Machine-learning estimates for known or invented materials

Crystal  Space group  Functional  Room-temperature resistivity [micro-ohm cm]
ThVCu3Si2  P-43m  ML-DFT-r2SCAN  81
MgPd2B2  I4/mmm  ML-DFT-r2SCAN  15.8
NdMg5Bi4  P-3m1  ML-DFT-r2SCAN  79
Ho3Sn2Ge4  C2/m  ML-DFT-r2SCAN  45.6
GePt3  P-1  ML-DFT-r2SCAN  31.2
NaSi3Zn4  Pmn2_1  ML-DFT-PBEsol  30.7
ordered Zr0.5Ti1.5Ge  I4mm  ML-DFT-r2SCAN  32.3
La2Ni5Ge4  C2/m  ML-DFT-r2SCAN  63
HfSiPt  P4/nmm  ML-DFT-r2SCAN  32.1
Ti5SiSb3  P6_3/mcm  ML-DFT-r2SCAN  64
ScZr5In2  Ibam  ML-DFT-r2SCAN  101
EuAu2Ge2  I4/mmm  ML-DFT-PBEsol  24.0
ScHfNiSi2  C2/m  ML-DFT-r2SCAN  40.7
CePt3B  P4mm  ML-DFT-r2SCAN  12.4
Y4Sb3Po  R-3c  ML-DFT-PBEsol  23.2
HfNi3N4  I4/mmm  ML-DFT-r2SCAN  45.2
MnSn  P6/mmm  ML-DFT-PBEsol  50
La2Zn2In  P4/mbm  ML-DFT-r2SCAN  104
Ca2Cu2Zn  Cm  ML-DFT-r2SCAN  17.5
Na7SrCa28La4  I4/mmm  ML-DFT-r2SCAN  53
Mg4Ta3B2Mo4Pd4  P3m1  ML-DFT-r2SCAN  39.2
Er2GaC  P6_3/mmc  ML-DFT-r2SCAN  67
LaYb2Zn  Cmcm  ML-DFT-r2SCAN  82
Ti2InP  P6_3/mmc  ML-DFT-r2SCAN  35.4